# Learned estimates of DFT results for real and hypothetical materials (not calculations)

Calculations on C₁₀H₁₂F₂O₂S (P2₁) with ML-r2SCAN and r2SCAN+rVV10 yield a static dielectric constant κ of 3.62.